crystal & symmetry & system & theory & migration energy ΔE$_m$ [eV] \\
\hline
tetragonal Ba$_2$Ag$_2$NiO$_2$Se$_2$ & #139 & silver vacancy hopping, ion charge: 1, path: the easiest & ML-HSE06 on a learned potential's paths & 0.13 \\
hexagonal BaPdO$_3$ & #194 & barium vacancy hopping, ion charge: 2, path: the easiest & ML-r2SCAN+U on a learned potential's paths & 2.75 \\